Values estimated by a neural network for real and hypothetical materials

ML-r2SCAN+rVV10 predicts that Si(110) (Fd3̄m) on a SrSnO₃(110) (Pm3̄m) substrate (remark: this method failed a lab check) has a work of separation of 2.58 J/m².